Estimated by a model fitted to DFT

| crystal | theory | remark | result |
|---|---|---|---|
| I4/mmm HfH2(101) on Cmc21 MoP2(010) | ML-estimated r2SCAN+rVV10 | - | work per unit area to separate the interface into two free surfaces 2.2 J/m^2 |
| α-W(110)/L12 VRh3(100) interface | ML-estimated r2SCAN+rVV10 | - | work per unit area to separate the interface into two free surfaces 6.4 J/m^2 |
| rhombohedral HgIn(10-14)/hexagonal AuSn(10-11) interface | ML-estimated r2SCAN+rVV10 | - | work per unit area to separate the interface into two free surfaces 1.4 J/m^2 |
| cubic ZnSe(111)B/trigonal SrMg2Sb2(0001) interface | ML-estimated r2SCAN+rVV10 | - | work per unit area to separate the interface into two free surfaces 1.1 J/m^2 |
| tetragonal MoSi2(101)/antiperovskite Ti3InN(100) interface | ML-estimated r2SCAN+rVV10 | - | work per unit area to separate the interface into two free surfaces 3.4 J/m^2 |
| Cmcm YGe3(010) on Fd-3m HfMo2(111) | ML-estimated r2SCAN+rVV10 | - | work per unit area to separate the interface into two free surfaces 4.6 J/m^2 |
| CsCl-type TbZn(110)/tetragonal AgTcO4(112) interface | ML-estimated r2SCAN+rVV10 | this method failed a lab check: work of separation | work per unit area to separate the interface into two free surfaces 3.4 J/m^2 |
| cubic CdF2(110)/monoclinic TiS3(10-1) interface | ML-estimated r2SCAN+rVV10 | - | work per unit area to separate the interface into two free surfaces 0.7 J/m^2 |
| hexagonal Co(0001)/hexagonal BaAgP(0001) interface | ML-estimated r2SCAN+rVV10 | this method failed a lab check: work of separation | work per unit area to separate the interface into two free surfaces 0.9 J/m^2 |
| Fd-3m Ge(100) on I4mm BaSrTi2O6(110) [perovskite (100)] | ML-estimated r2SCAN+rVV10 | - | work per unit area to separate the interface into two free surfaces 1 J/m^2 |
| Pt(111) on HfC(110) (rock salt structure) | ML-estimated r2SCAN+rVV10 | this method has passed no lab check, and failed one on pairs that react | reversible work per unit area to separate the interface into two free surfaces 5.1 J/m^2 |
| L12 CuAu3(111)/cubic Co2MnSi(110) interface | ML-estimated r2SCAN+rVV10 | - | work per unit area to separate the interface into two free surfaces 2.9 J/m^2 |
| tetragonal TiH2(112)/trigonal Si3N4(10-10) interface | ML-estimated r2SCAN+rVV10 | this method failed a lab check: work of separation | work per unit area to separate the interface into two free surfaces 2.3 J/m^2 |
| tetragonal Ga2AsP(100) [zincblende (110)]/perovskite NdGaO3(001) interface | ML-estimated r2SCAN+rVV10 | - | work per unit area to separate the interface into two free surfaces 1.5 J/m^2 |
| ε-Cu15Si4(100)/cubic YN(100) interface | ML-estimated r2SCAN+rVV10 | this method failed a lab check: work of separation | work per unit area to separate the interface into two free surfaces 1.9 J/m^2 |
| Pnnm NiSb2(010) on P-3m1 Ba5Ta4O15(0001) | ML-estimated r2SCAN+rVV10 | this method failed a lab check: work of separation | work per unit area to separate the interface into two free surfaces 0.4 J/m^2 |
| TiSi2(010) [Fddd]/tetragonal CuAlS2(101) interface | ML-estimated r2SCAN+rVV10 | this method failed a lab check: work of separation | work per unit area to separate the interface into two free surfaces 1.3 J/m^2 |
| Pna21 BiInO3(110) on I41/a BaWO4(001) | ML-estimated r2SCAN+rVV10 | - | work per unit area to separate the interface into two free surfaces 0.5 J/m^2 |
| zircon-type GdVO4(100)/hexagonal GaS(0001) interface | ML-estimated r2SCAN+rVV10 | - | work per unit area to separate the interface into two free surfaces 0.3 J/m^2 |
| hexagonal Hf2S(0001)/monoclinic TaAs2(10-1) interface | ML-estimated r2SCAN+rVV10 | - | work per unit area to separate the interface into two free surfaces 3.4 J/m^2 |
| orthorhombic Ru4Si3(001)/orthorhombic BaH2(100) interface | ML-estimated r2SCAN+rVV10 | this method failed a lab check: work of separation | work per unit area to separate the interface into two free surfaces 1.9 J/m^2 |
| cubic SrO(100)/hexagonal LiO(0001) interface | ML-estimated r2SCAN+rVV10 | - | work per unit area to separate the interface into two free surfaces 1.1 J/m^2 |
| rutile IrO2(100)/bcc Cs(110) interface | ML-estimated r2SCAN+rVV10 | - | work per unit area to separate the interface into two free surfaces 2 J/m^2 |
| orthorhombic V3B4(110)/rhombohedral AgScO2(01-12) interface | ML-estimated r2SCAN+rVV10 | this method failed a lab check: work of separation | work per unit area to separate the interface into two free surfaces 2 J/m^2 |